Estimates, from a fitted model

For each compound: ML-estimated elastic stiffness constant C44 [GPa]; ML-estimated melting point [K]; ML-estimated enthalpy of formation [eV/atom]; ML-estimated Debye temperature Θ_D [K]
Ti0.85V0.15: 48.9, 1584, 0.01, 347
NdNiAsO: 42.8, 1695, -1.95, 278
B12Pd: 193, 1929, -0.11, 1015
Ti0.93V0.07: 45.5, 1620, 0.00, 353
BaNaF3: 28.7, 1278, -3.71, 352
CrCoCu: 106, 1363, 0.09, 441
RbBaF3 (Pm-3m): 13.9, 1287, -3.63, 248
GaAg2Sc: 57, 1309, -0.40, 232
Fe0.96Mn0.04: 121, 1654, 0.02, 464
FePt0.96Pd0.04: 112, 1801, -0.24, 313
Cu0.9Pd0.1: 74, 1278, -0.06, 327
Pt2.89Si10.11: 49.4, 1169, -0.21, 380
Cd9Hg4Te13: 14.3, 1152, -0.39, 150
V0.94Cr0.06: 33.6, 2010, -0.02, 402
Ni2.43Mn0.0047Fe0.4653Ca0.12Al1.98Si3O12: 105, 1788, -2.71, 759
Li0.47Bi0.47Ba0.06Ti0.9V0.1O3: 47.8, 1341, -2.66, 416
Pd0.7Pt0.3: 79, 1804, -0.02, 267
Mo3Sb3.8Te3.2: 66, 1442, -0.22, 276
Rb2AgSbCl6: 7.8, 704, -1.45, 170
Rb2NaTbCl6: 8.7, 1036, -2.44, 197
BP0.92As0.08: 180, 2257, -0.54, 917
V0.8096Ta0.0704Fe6.32Al0.8 (Pm-3m): 131, 1518, -0.09, 431
MnIrNi: 157, 1758, -0.19, 369
NbYRh: 27.7, 1668, -0.50, 235